Estimated by a model fitted to DFT

| Compound | Method | Remark | Result |
|---|---|---|---|
| Y2SiO5(001) (X2 oxyorthosilicate structure)–Ni(111) interface | ML-predicted r2SCAN+rVV10 | this method failed a lab check: a work of adhesion's change between two substrates | work of separation (WoS) 1.2 J m-2 |
| ZrO2(101) (tetragonal zirconia structure)–TiAl(101) interface | ML-predicted r2SCAN+rVV10 | this method failed a lab check: a work of adhesion's change between two substrates | work of separation (WoS) 1.7 J m-2 |
| body-centered cubic V(100)/rhombohedral MoB2(01-12) interface | ML-predicted r2SCAN+rVV10 | - | work of interfacial separation 5.3 J m-2 |
| Pbam Y4C5(010) on I4/mmm TiAl3(112) | ML-predicted r2SCAN+rVV10 | - | work of interfacial separation 2.4 J m-2 |
| PtCoO2(01−12) (delafossite structure)–Mo(110) interface | ML-predicted r2SCAN+rVV10 | this method has passed no lab check, and failed one on pairs that react | work of separation (WoS) 3.9 J m-2 |
| scheelite-type CaZnF4(112)/rhombohedral Bi2GeTe4(0001) interface | ML-predicted r2SCAN+rVV10 | - | work of interfacial separation 0.3 J m-2 |
| P63/mmc Hf(10-10) on I4/mcm Zr2Ni(101) | ML-predicted r2SCAN+rVV10 | - | work of interfacial separation 3.5 J m-2 |
| tetragonal FePt(001)/hexagonal BaAgP(0001) interface | ML-predicted r2SCAN+rVV10 | this method failed a lab check: work of separation | work of interfacial separation 0.8 J m-2 |
| α-Ga(100)/rhombohedral KErS2(10-14) interface | ML-predicted r2SCAN+rVV10 | this method failed a lab check: work of separation | work of interfacial separation 0.7 J m-2 |
| rhombohedral Ti2O3(01-12)/tetragonal BaSrTi2O6(100) [perovskite (110)] interface | ML-predicted r2SCAN+rVV10 | this method failed a lab check: work of separation | work of interfacial separation 1.5 J m-2 |
| cubic HgF2(111)/rhombohedral CuInO2(01-12) interface | ML-predicted r2SCAN+rVV10 | - | work of interfacial separation 1.4 J m-2 |
| MAX-phase V2GaC(0001)/tetragonal NiSi3P4(102) interface | ML-predicted r2SCAN+rVV10 | this method failed a lab check: work of separation | work of interfacial separation 3.6 J m-2 |
| I4/mmm TiAl3(101) on R-3c Al2O3(01-12) | ML-predicted r2SCAN+rVV10 | this method failed a lab check: work of separation | work of interfacial separation 1.6 J m-2 |
| cubic Nb3Sn(100)/fcc Cu(100) interface | ML-predicted r2SCAN+rVV10 | - | work of interfacial separation 3.2 J m-2 |
| full-Heusler Co2FeAl(100)/rhombohedral Ti8C5(01-12) interface | ML-predicted r2SCAN+rVV10 | - | work of interfacial separation 4 J m-2 |
| LaGaO3(010) (orthorhombic perovskite structure)–Pt(111) interface | ML-predicted r2SCAN+rVV10 | this method failed a lab check: a work of adhesion's change between two substrates | work of separation (WoS) 2 J m-2 |
| hexagonal TiB2(0001)/rhombohedral La2GeI2(0001) interface | ML-predicted r2SCAN+rVV10 | this method failed a lab check: work of separation | work of interfacial separation 0.9 J m-2 |
| orthorhombic PtGe(001)/tetragonal Y2BiO2(103) interface | ML-predicted r2SCAN+rVV10 | - | work of interfacial separation 1.3 J m-2 |
| CrSi2-type TaGe2(10-10)/rhombohedral AlF3(11-20) interface | ML-predicted r2SCAN+rVV10 | this method failed a lab check: work of separation | work of interfacial separation 0.9 J m-2 |
| Fm-3m ZrC(100) on I4/mmm HfH2(101) | ML-predicted r2SCAN+rVV10 | - | work of interfacial separation 2.2 J m-2 |
| P4/mbm YB4(001) on P63/mmc K3As(0001) | ML-predicted r2SCAN+rVV10 | this method failed a lab check: work of separation | work of interfacial separation 2.2 J m-2 |
| Cu3Au-type HfIr3(100)/trigonal TiTe2(0001) interface | ML-predicted r2SCAN+rVV10 | - | work of interfacial separation 1.9 J m-2 |
| anti-ThCr2Si2-type Gd2BiO2(101)/tetragonal MoSi2(101) interface | ML-predicted r2SCAN+rVV10 | - | work of interfacial separation 1.7 J m-2 |
| layered hexagonal MgMoN2(10-12)/monoclinic Al2O3(100) interface | ML-predicted r2SCAN+rVV10 | - | work of interfacial separation 0.9 J m-2 |